crystal; symmetry; system; theory; result
Au(S) alloy at 850 K; -; -; ML-DFT-r2SCAN; free energy of segregation to grain boundaries -0.64 eV
NiScO(PO4); I-4, no. 82; T = 300 K; ML-r²SCAN+U; isotopically pure lattice thermal conductivity 3.6 W/(m K)